Approximate values from a learned model (not first-principles results):

| formula | symmetry | theory | C66 [GPa] |
|---|---|---|---|
| yttrium disilicide (YSi2) | #141 | ML-r2SCAN | 38.9 |